Estimates for ideal, clean interfaces

According to estimated r2SCAN+rVV10, the body-centered tetragonal In(110)/tetragonal Nb4N5(001) interface has a work of separation of 1.04 J/m².

At the estimated r2SCAN+rVV10 level, the fluorite-type DyH2(111)/fcc Pd(111) interface shows a work of separation of 3.36 J/m².

At the estimated r2SCAN+rVV10 level, the hexagonal FeSn(10-10)/orthorhombic Ag3Sn(100) interface shows a work of separation of 1.72 J/m².

According to estimated r2SCAN+rVV10, the cubic Pd3Sn(110)/tetragonal Nb4O5(100) interface has a work of separation of 3.31 J/m².

According to estimated r2SCAN+rVV10, the tetragonal PdHg(101)/orthorhombic Si2N2O(010) interface (remark: this method failed a lab check: work of separation) has a work of separation of 1.26 J/m².

At the estimated r2SCAN+rVV10 level, the hexagonal ScB2(0001)/L12 CuAu3(111) interface shows a work of separation of 3.62 J/m².

At the estimated r2SCAN+rVV10 level, the orthorhombic BaPd(111)/ZrSi2-type HfGe2(001) interface shows a work of separation of 1.7 J/m².

According to estimated r2SCAN+rVV10, the δ-Ni2Si(001)/rock-salt PaN(100) interface has a work of separation of 2.98 J/m².

At the estimated r2SCAN+rVV10 level, the orthorhombic GaO2H(100)/cubic PbSe(111) interface shows a work of separation of 0.26 J/m².

At the estimated r2SCAN+rVV10 level, the tetragonal Nb4N5(001)/bcc Cr(100) interface shows a work of separation of 2.53 J/m².

According to estimated r2SCAN+rVV10, the C15 NdMg2(111)/cubic K2Se(111) interface (remark: this method failed a lab check: work of separation) has a work of separation of 0.49 J/m².

According to estimated r2SCAN+rVV10, Be(0001) on Mo2C(101) (ζ-Fe2N structure) (remark: this method has passed no lab check, and failed one on pairs that react) has a work of separation of 3.6 J/m².

At the estimated r2SCAN+rVV10 level, the tetragonal Zr2Ni(110)/α-Al(111) interface shows a work of separation of 3.3 J/m².

According to estimated r2SCAN+rVV10, the tetragonal Ba2SnO4(001)/rock-salt NdN(100) interface has a work of separation of 0.69 J/m².

According to estimated r2SCAN+rVV10, Mg(0001)/YTaO4(010) (M′-fergusonite structure) (remark: this method failed a lab check: a work of adhesion's change between two substrates) has a work of separation of 0.66 J/m².

According to estimated r2SCAN+rVV10, the rhombohedral Pt2Te3(0001)/AlB2-type YSi2(10-11) interface has a work of separation of 0.63 J/m².

According to estimated r2SCAN+rVV10, the trigonal Co2AlSi2(01-11)/tetragonal Co2B(211) interface has a work of separation of 3.84 J/m².

At the estimated r2SCAN+rVV10 level, Immm Ti3B4(001) on P63/mmc GaS(0001) (remark: this method failed a lab check: work of separation) shows a work of separation of 1.38 J/m².

According to estimated r2SCAN+rVV10, the CsCl-type TmTl(110)/monoclinic ZnSiO3(100) interface (remark: this method failed a lab check: work of separation) has a work of separation of 2.4 J/m².

At the estimated r2SCAN+rVV10 level, the cubic SrS(100)/tetragonal MnF2(100) interface shows a work of separation of 0.67 J/m².

According to estimated r2SCAN+rVV10, the tetragonal MoSi2(001)/pyrite-type PdSb2(100) interface has a work of separation of 1.78 J/m².

At the estimated r2SCAN+rVV10 level, the anti-ThCr2Si2-type La2BiO2(103)/fluorite-type PtIn2(110) interface shows a work of separation of 1.12 J/m².

According to estimated r2SCAN+rVV10, P-3m1 MgI2(0001) on I4/mmm SrO2(001) has a work of separation of 0.25 J/m².

According to estimated r2SCAN+rVV10, Im-3m V(111) on P-6m2 MoP(0001) has a work of separation of 5.21 J/m².